ML estimates for materials that may not exist (not simulated directly).

| Crystal | Space group | Case | Functional | Remark | Result |
|---|---|---|---|---|---|
| Gd3CrB4Ir2 | R3m | - | ML-DFT-r2SCAN | - | interband ε2 (0.75 eV) 30.8 |
| orthorhombic Sn₄RhCoBa₂ | Amm2 | - | ML-DFT-r2SCAN | - | elastic constant (C66) 42.3 GPa |
| tetragonal ditungsten boride (101) on top of cubic copper(I) iodide (110) | - | - | ML-r²SCAN+rVV10 with HSE06 band edges | this method failed a lab check | hole barrier 1.16 eV |
| triclinic Pr₂Si₂S₇ | P-1 | evaluated at temperature T = 300 K | ML-r²SCAN+rVV10 | - | heat capacity weighted anharmonic linewidth percent of frequency 2.20 |
| triclinic Al₂SiO₅ | P-1 | aluminum-site vanadium, at the allowed chemical potentials that minimize its formation energy | ML-r²SCAN with HSE06 band edges | further charges may be stable | formation energy with Fermi level at valence band top (charge +2) -3.64 eV |
| hexagonal Mn₂Y₂Te₅ | P6₃/mmc | - | ML-r²SCAN+rVV10 | - | hole mass (along c) 0.83 m_e |
| trigonal ordered Mg₀.₅Cd₀.₅SO₄ | P-3 | - | ML-r²SCAN with spin–orbit coupling | - | r2SCAN gap with the coupling 5.05 eV |
| rhombohedral Mo₆Nb | R-3m | - | ML-DFT-r2SCAN | - | interband ε2 (1 eV) 30.1 |